Surrogate-model predictions for known or invented materials (not first-principles results).

1. amorphous Si0.6Sm0.4O1.8 on GaN: ML-r2SCAN with hybrid band edges (remark: a learned potential made the glass; this method failed a lab check; 4f levels left out) electron barrier 2.98 eV
2. amorphous Mg0.8Ta0.2O1.11N0.12 on Ge: ML-r2SCAN with hybrid band edges (remark: a learned potential made the glass; this method failed a lab check) electron barrier 2.44 eV
3. a-Ti₀.₇B₀.₃O₁.₈₅–Ga₂AsSb interface: ML-r2SCAN with hybrid band edges (remark: a learned potential made the glass; this method failed a lab check) electron barrier 1.25 eV
4. a-Si₀.₆Ca₀.₄O₁.₆–Si interface: ML-r2SCAN with hybrid band edges (remark: a learned potential made the glass; this method failed a lab check) electron barrier 2.28 eV
5. a-Nb₀.₇Er₀.₃O₂.₂–GaN interface: ML-r2SCAN with hybrid band edges (remark: a learned potential made the glass; this method failed a lab check; 4f levels left out) electron barrier 0.97 eV
6. amorphous Mg0.6Nb0.4O1.16N0.29 on monolayer WS2: ML-r2SCAN with hybrid band edges (remark: a learned potential made the glass; this method failed a lab check) electron barrier 1.38 eV
7. amorphous Ta0.8Mg0.2O2.2 on 4H-SiC: ML-r2SCAN with hybrid band edges (remark: a learned potential made the glass; this method failed a lab check) electron barrier 0.42 eV
8. a-BeHfO₃–Si₃Ge interface: ML-r2SCAN with hybrid band edges (remark: a learned potential made the glass; this method failed a lab check) electron barrier 2.21 eV
9. a-Sn₀.₇Hf₀.₃O₂–monolayer WSe₂ interface: ML-r2SCAN with hybrid band edges (remark: a learned potential made the glass; this method failed a lab check) electron barrier -1.21 eV
10. a-Y₀.₉Al₀.₁O₁.₅–3C-SiC interface: ML-r2SCAN with hybrid band edges (remark: a learned potential made the glass; this method failed a lab check) electron barrier 2.79 eV
11. a-SnO₂–InAs interface: ML-r2SCAN with hybrid band edges (remark: a learned potential made the glass; this method failed a lab check) electron barrier 0.10 eV
12. a-Ta₀.₆Al₀.₄O₂.₁–InAs interface: ML-r2SCAN with hybrid band edges (remark: a learned potential made the glass; this method failed a lab check) electron barrier 3.03 eV
13. amorphous Mg0.7B0.3O1.15 on GaN: ML-r2SCAN with hybrid band edges (remark: a learned potential made the glass; this method failed a lab check) electron barrier 2.17 eV
14. a-La₀.₉Al₀.₁O₁.₅–monolayer WSe₂ interface: ML-r2SCAN with hybrid band edges (remark: a learned potential made the glass; this method failed a lab check) electron barrier 3.10 eV
15. a-Ta₀.₆Si₀.₄S₂.₃–GaN interface: ML-r2SCAN with hybrid band edges (remark: a learned potential made the glass; this method failed a lab check) electron barrier 1.17 eV
16. a-Ba₀.₉Pr₀.₁O₁.₀₅–4H-SiC interface: ML-r2SCAN with hybrid band edges (remark: a learned potential made the glass; this method failed a lab check; 4f levels left out) electron barrier -0.55 eV
17. a-Zr₀.₇Nb₀.₃O₂.₁₅–InAs interface: ML-r2SCAN with hybrid band edges (remark: a learned potential made the glass; this method failed a lab check) electron barrier 2.42 eV
18. amorphous Al0.8Ca0.2O1.4 on 4H-SiC: ML-r2SCAN with hybrid band edges (remark: a learned potential made the glass; this method failed a lab check) electron barrier 0.87 eV
19. a-NdO₁.₀₉N₀.₂₇–Ge₇Sn interface: ML-r2SCAN with hybrid band edges (remark: a learned potential made the glass; this method failed a lab check; 4f levels left out) electron barrier 2.09 eV
20. a-Lu₀.₅Sr₀.₅O₀.₉₁N₀.₂₃–SiGe interface: ML-r2SCAN with hybrid band edges (remark: a learned potential made the glass; this method failed a lab check) electron barrier 1.25 eV
21. a-La₀.₇Ti₀.₃O₁.₄₁N₀.₁₆–monolayer WSe₂ interface: ML-r2SCAN with hybrid band edges (remark: a learned potential made the glass; this method failed a lab check) electron barrier 2.62 eV
22. a-Al₀.₈Sc₀.₂O₁.₅–InP interface: ML-r2SCAN with hybrid band edges (remark: a learned potential made the glass; this method failed a lab check) electron barrier 2.97 eV
23. a-Sc₀.₈Tb₀.₂O₁.₅–Ge interface: ML-r2SCAN with hybrid band edges (remark: a learned potential made the glass; this method failed a lab check; 4f levels left out) electron barrier 2.67 eV
24. a-Si₀.₈Hf₀.₂O₂–Ga₂AsP interface: ML-r2SCAN with hybrid band edges (remark: a learned potential made the glass; this method failed a lab check) electron barrier 3.21 eV